Surrogate-model predictions

At the estimated r2SCAN+rVV10 level, Zr(0001) on LaPO4(010) (monazite structure) (remark: this method failed a lab check: a work of adhesion's change between two substrates) shows an interfacial cleavage energy of 1.1 J/m^2.

At the estimated r2SCAN+rVV10 level, Nb5Ge3(211) [I4/mcm] on Sr(0001) [P6_3/mmc] shows a work of separation (WoS) of 1.8 J/m^2.

According to estimated r2SCAN+rVV10, LuIr2(100) [Fd-3m] on CaZnF4(001) [I4_1/a] (remark: this method failed a lab check: work of separation) has a work of separation (WoS) of 1.6 J/m^2.

At the estimated r2SCAN+rVV10 level, HfH2(112) [I4/mmm] on PbF2(111) [Fm-3m] (remark: this method failed a lab check: work of separation) shows a work of separation (WoS) of 1.2 J/m^2.

At the estimated r2SCAN+rVV10 level, PdTe(10-10) [P6_3/mmc] on CuGaS2(101) [I-42d] (remark: this method failed a lab check: work of separation) shows a work of separation (WoS) of 0.6 J/m^2.

At the estimated r2SCAN+rVV10 level, Ir(001) deposited on rock salt-structured NaF(110) (remark: this method failed a lab check: a work of adhesion's change between two substrates) shows an interfacial cleavage energy of 0.7 J/m^2.

According to estimated r2SCAN+rVV10, C2/m Ca3V2O8(100) on I4/mmm KAgO(110) has a work of separation (WoS) of 0.8 J/m^2.

At the estimated r2SCAN+rVV10 level, Zr3GeO8(101) [I-42m] on ScAlN2(100) [Pmc2_1] [wurtzite (11-20)] shows a work of separation (WoS) of 2.1 J/m^2.

At the estimated r2SCAN+rVV10 level, TaS3(10-1) [P2_1/m] on NiGe(101) [Pnma] shows a work of separation (WoS) of 0.8 J/m^2.

According to estimated r2SCAN+rVV10, Al(100) [Fm-3m] on SrPd2(100) [Fd-3m] has a work of separation (WoS) of 3.2 J/m^2.

At the estimated r2SCAN+rVV10 level, Th(100) [Fm-3m] on ScNbO4(110) [P2/c] (remark: this method failed a lab check: work of separation) shows a work of separation (WoS) of 1.7 J/m^2.

According to estimated r2SCAN+rVV10, Ta2Te3(20-1) [C2/m] on TaO2(110) [P4_2/mnm] has a work of separation (WoS) of 0.4 J/m^2.